Output of a DFT surrogate for known or invented materials (not calculations):

ZnCdSe (Zn fraction 0.5625)/ZnMgSe (Zn fraction 0.5) heterostructure, strained to Zn<sub>0.875</sub>Cd<sub>0.125</sub>Se (001) | ML-HSE06 + SOC (remark: this method failed a lab check) | barrier height for holes going from Zn<sub>0.5625</sub>Cd<sub>0.4375</sub>Se to Zn<sub>0.5</sub>Mg<sub>0.5</sub>Se 0.49 eV
Na<sub>2</sub>Cd<sub>2</sub>SnTe<sub>4</sub>Se<sub>2</sub> in P-1, No. 2 | ML-r2SCAN+rVV10 | CBM effective mass 0.42 m₀
ZrNi<sub>4</sub>In in F-43m, No. 216, migration of the Zr vacancy, path: the easiest | ML-r2SCAN on a learned potential's paths | migration barrier 2.15 eV
Ba<sub>4</sub>Au<sub>2</sub>BiAs in Amm2, No. 38 | ML-r2SCAN+rVV10 | CBM effective mass 0.38 m₀
amorphous Nb73N27 oxynitride with 44% N | ML-r2SCAN+rVV10 (remark: a learned potential made the glass) | mass density ρ<sub>m</sub> 4.62 g cm⁻³
cubic Ar (100) on GeO<sub>2</sub> (100) (P4<sub>1</sub>2<sub>1</sub>2) | ML-r2SCAN+rVV10 with HSE06 band edges | barrier height for holes going from Ar to GeO<sub>2</sub> -1.50 eV
AmOF in R-3m, No. 166, O vacancy defect | ML-DD-RSH-CAM (remark: further charges may be stable) | transition level ε(0/−1) measured from the VBM 4.24 eV
BaSrGe<sub>4</sub>Pt<sub>4</sub> in P31m, No. 157 | ML-r2SCAN | ω<sub>p</sub> 4.45 eV
Y<sub>2</sub>BeSi<sub>3</sub> in P3<sub>1</sub>12, No. 151, (10-10) surface plane | ML-r2SCAN | γ<sub>surf</sub> 1.37 J m-2
Mg2PtSn2 in P-1 | ML-r2SCAN | predicted band-gap energy 0.00 eV
Ni (nickel), lanthanum dissolved at low concentration | ML-r2SCAN | ΔH<sub>sol</sub> (elemental solute reference) 2.21 eV
interface between Pt (111) and Ti-terminated 211 MAX-structured Ti<sub>2</sub>GaC (0001) | ML-r2SCAN+rVV10 (remark: this method failed a lab check) | interface separation energy 6.15 J m-2